Properties predicted by machine learning for materials that may not exist (not simulated directly).

At the ML-r²SCAN+rVV10 with HSE06 band edges level, a cubic Si(110)/tetragonal AlInP2(100) [zincblende (110)] heterostructure shows a valence offset (film less substrate) of 0.6 eV.
According to ML-r²SCAN+rVV10 with HSE06 band edges, a cubic Ar(111)/hexagonal MoS2(0001) heterostructure has a valence offset (film less substrate) of -5.4 eV.
At the ML-r²SCAN+rVV10 with HSE06 band edges level, a cubic La2Zr2O7(110)/orthorhombic CdP2(110) heterostructure, coincidence cell 2 shows a valence offset (film less substrate) of -2.6 eV.
At the ML-r²SCAN+rVV10 with HSE06 band edges level, Aem2 Bi2TeO5(100) on F-43m ErAuSn(100) (remark: 4f levels left out) shows a valence offset (film less substrate) of -3.0 eV.
According to ML-r²SCAN+rVV10 with HSE06 band edges, Pm-3m K3AuO(110) on Pca21 HfO2(110) has a valence offset (film less substrate) of 1.4 eV.
According to ML-r²SCAN+rVV10 with HSE06 band edges, a cubic LaAlO3(110)/tetragonal ZrO2(001) heterostructure has a valence offset (film less substrate) of 0.5 eV.
At the ML-r²SCAN+rVV10 with HSE06 band edges level, P-4m2 AlGaAs2(001) [zincblende (100)] on I-42d CuInSe2(110) shows a valence offset (film less substrate) of 0.1 eV.
At the ML-r²SCAN+rVV10 with HSE06 band edges level, F-43m CdS(110) on P63/mmc MoTe2(0001) shows a valence offset (film less substrate) of -1.2 eV.
At the ML-r²SCAN+rVV10 with HSE06 band edges level, an orthorhombic LaAsTe(001)/tetragonal CuGaTe2(110) heterostructure shows a valence offset (film less substrate) of 0.1 eV.
According to ML-r²SCAN+rVV10 with HSE06 band edges, I41/amd HfSiO4(101) on Pnma CsPbBr3(010), fit 2 has a valence offset (film less substrate) of -2.5 eV.
At the ML-r²SCAN+rVV10 with HSE06 band edges level, a cubic ZnS(110)/monoclinic InNbO4(110) heterostructure shows a valence offset (film less substrate) of 2.0 eV.
According to ML-r²SCAN+rVV10 with HSE06 band edges, a tetragonal CuAlTe2(001)/cubic CrN(100) heterostructure has a valence offset (film less substrate) of -0.1 eV.